Estimates, from a fitted model

compound | ML-estimated Debye temperature [K]
La3Ni2C2N3 | 329
ScBe13 (Fm-3c) | 1094
Li0.94Ag0.06CoAs | 320
Ti2Zr2CoBi2 | 264
Ag2GeSe2SnTe2 | 154
RuBi2 | 198
Hf1.7Ni2Sn1.3 | 311
Sc3SiNi | 396
SrGaSn3 | 184
CeSi3Te2Ir2 | 260
NiC6 | 785
BaCd13 | 199
La0.19Ce0.81Ni2As2 | 302
Y3TiN | 352
CaCo1.87Fe0.13As2 | 277
trigonal CuSeTe (P-3m1, no. 164) | 209
BaSbCu | 250
Mn3Fe6Si2Se14 | 225
TmFe4Ge2 | 352
Ru3P | 336
Be13Ca | 1061
Fe3Zr2Se6I3Br6 | 150
LaGe2Ir3 | 334
CaSnP | 276